Estimates, from a fitted model

compound | ML-estimated total thermal conductivity [W/(m K)]
CeO6W2 3.9
As3BiMn2Sr 2.2
In2S2Se 1.7
EuH6Hf 4.6
NaTe2Tl3 0.45
Ga2Na3 30
Gd3Fe5S12 2.4
BaGa2Se6Si 0.65
orthorhombic Ba2Sb2Sn (No. 71) 1.5
NaGd(WO4)2 (C2/c) 2.9
Br13RbTe2Tl4 0.30
NdOPSe2 1.5
Cs0.9K0.1SrF3 1.4
Nb0.3Ta0.7N0.967 61
CrIS 3.6
As4Li3Ru3 9
Cl6HfHg3Te2 0.38
NiHo1.982Fe0.018O4 3.0
Na4S18SnSr6Zr4 1.1
Br4C4O2S 1.4
HoMn 6.7
KNa3SnO4 2.0
Bi2Cs3F9 0.57
AsCuZr 7.0
Cd2Sn 38
La0.743Fe1.5Co2.5Sb12 1.8
PdRuSn 10
Br9Rb3Sc2 0.67
KSe (P63/mmc) 1.1
Rb6S10Sm2 0.9
Fe5O12Yb3 5.2
Sr2.4La0.001F0.6 7.3